Estimated by a model fitted to DFT

According to ML-predicted HSE06, Cl in place of one O atom next to Ni at an Al site in α-Al2O3 (R-3c) has a binding energy in the neutral charge state of 7.17 eV.
According to surrogate HSE06, an extra N atom between lattice sites directly beside the Ag-on-C substitution in beta-SiC has a binding energy associated with Ag_C(-2) + N_i(0) → Ag_C–N_i(-2) of 1.66 eV.
At the ML-predicted HSE06 level, a complex of C replacing a N atom and a Sn_Al substitution in wurtzite AlN shows a fixed-charge binding energy (q = +1) of 0.63 eV.
According to surrogate HSE06, barium at a tungsten site beside boron replacing a tungsten atom in 2H-WSe2 has a stabilization energy of the pair in B_W(-2) + Ba_W(-1) → B_W–Ba_W(-3) of 0.94 eV.